Predictions of a model fitted to DFT

We ran ML-r2SCAN+U on MoNa2F5 [C2/c] and found that its shear modulus of elasticity is 17.5 GPa.
We ran ML-r2SCAN+rVV10 on Ga12Y2TeSe16 [C2/m] (for T = 300 K) and found that its lattice thermal conductivity κ_pure of isotopically pure material is 2.30 W/(m·K).
We ran ML-DFT-r2SCAN on a-HfO2 with a crystalline SbCd overlayer, interfacial oxygen 4.5 nm⁻² (remark: a learned potential made the glass) and found that its unrelaxed W_ad is 2.41 J/m².
We ran ML-DFT-r2SCAN on SrPd2Ge [Pmmn] and found that its plasma frequency ω_p is 4.50 eV.